Estimated by a model fitted to DFT

According to estimated r²SCAN+rVV10, rhombohedral RbLuSe2(0001) grown on cubic Rb2SnCl6(111) has a work of separation of 0.25 J/m². According to estimated r²SCAN+rVV10, Pm-3m HoHg(111) on P6/mmm YCo5(11-21) has a work of separation of 3.24 J/m². At the estimated r²SCAN+rVV10 level, cubic Cs2TeCl6(110) grown on ferroelectric orthorhombic HfO2(110) shows a work of separation of 0.44 J/m². At the estimated r²SCAN+rVV10 level, hexagonal AuSn(10-10) grown on tetragonal WB(112) shows a work of separation of 1.81 J/m². According to estimated r²SCAN+rVV10, Im-3m Li(110) on Fm-3m ScB12(110) has a work of separation of 2.96 J/m². According to estimated r²SCAN+rVV10, monoclinic Bi2O3(010) grown on B3 AlSb(110) has a work of separation of 0.4 J/m². At the estimated r²SCAN+rVV10 level, rutile-type RuO2(100) grown on hexagonal TiSe(10-10) shows a work of separation of 2.96 J/m². According to estimated r²SCAN+rVV10, Fm-3m Ag(111) on R-3 ZnTiO3(10-14) (remark: this method failed a lab check: work of separation) has a work of separation of 0.74 J/m². According to estimated r²SCAN+rVV10, CrSi2-type NbGe2(0001) grown on tetragonal BaSe3(100) (remark: this method failed a lab check: work of separation) has a work of separation of 1.56 J/m². According to estimated r²SCAN+rVV10, I4/mmm Pr2O2Te(103) on R-3m KYS2(10-14) has a work of separation of 0.97 J/m². According to estimated r²SCAN+rVV10, body-centered cubic Mo(110) grown on orthorhombic ZrSi(001) has a work of separation of 4.01 J/m². At the estimated r²SCAN+rVV10 level, Im-3m Nb(111) on I4/mmm Sr4P2O(101) (remark: this method failed a lab check: work of separation) shows a work of separation of 1.72 J/m². According to estimated r²SCAN+rVV10, orthorhombic LaLuO3(001) grown on cubic BaF2(110) has a work of separation of 0.96 J/m². According to estimated r²SCAN+rVV10, P63/m Nb3S4(10-10) on Fm-3m Pd(100) has a work of separation of 2.35 J/m². At the estimated r²SCAN+rVV10 level, P-6m2 TaN(10-10) on Pm-3m BaSnO3(110) (remark: this method failed a lab check: work of separation) shows a work of separation of 1.92 J/m². According to estimated r²SCAN+rVV10, CdI2-type PdTe2(0001) grown on monoclinic CuAl(001) has a work of separation of 1.48 J/m². According to estimated r²SCAN+rVV10, monoclinic Ta6S(10-1) grown on cubic PbSe(110) (remark: this method failed a lab check: work of separation) has a work of separation of 1.99 J/m². According to estimated r²SCAN+rVV10, tetragonal Ni3P(101) grown on face-centered cubic Al(111) has a work of separation of 3.27 J/m². According to estimated r²SCAN+rVV10, the LiCl(001)/Al(001) interface (remark: this method failed a lab check: a work of adhesion's change between two substrates) has a work of separation of 0.24 J/m². At the estimated r²SCAN+rVV10 level, cubic LaPd3(111) grown on tetragonal MnAl(001) shows a work of separation of 2.83 J/m². According to estimated r²SCAN+rVV10, monoclinic Pt6Si5(001) grown on hexagonal CaAgP(0001) (remark: this method failed a lab check: work of separation) has a work of separation of 1.63 J/m². At the estimated r²SCAN+rVV10 level, cubic TaIr3(100) grown on orthorhombic Cr3C2(100) shows a work of separation of 5.94 J/m². At the estimated r²SCAN+rVV10 level, cubic CoSi(100) grown on orthorhombic BaZnOS(010) (remark: this method failed a lab check: work of separation) shows a work of separation of 0.85 J/m². At the estimated r²SCAN+rVV10 level, hexagonal PtSn(10-10) grown on monoclinic Pd7Se2(001) shows a work of separation of 2.41 J/m². According to estimated r²SCAN+rVV10, tetragonal ZnSnAs2(110) grown on cubic BaSnO3(110) has a work of separation of 1.29 J/m². According to estimated r²SCAN+rVV10, tetragonal Sn(101) grown on monoclinic MgV2O6(001) (remark: this method failed a lab check: work of separation) has a work of separation of 0.42 J/m². According to estimated r²SCAN+rVV10, orthorhombic Cu2GeTe3(121) grown on cubic ZrIr3(111) has a work of separation of 2.58 J/m². At the estimated r²SCAN+rVV10 level, MAX-phase Zr2InN(0001) grown on hexagonal Al5C3N(0001) (remark: this method failed a lab check: work of separation) shows a work of separation of 3.31 J/m². At the estimated r²SCAN+rVV10 level, Os(0001) on Ta2C(0001) (anti-CdI2 structure) (remark: this method has passed no lab check, and failed one on pairs that react) shows a work of separation of 6.26 J/m². At the estimated r²SCAN+rVV10 level, Cmcm BaPd(111) on Fm-3m Pd(110) shows a work of separation of 2.84 J/m². At the estimated r²SCAN+rVV10 level, orthorhombic Nb3B4(101) grown on rhombohedral As(0001) shows a work of separation of 2.02 J/m². At the estimated r²SCAN+rVV10 level, cubic TmAu(111) grown on tetragonal TiAl(101) shows a work of separation of 2.68 J/m².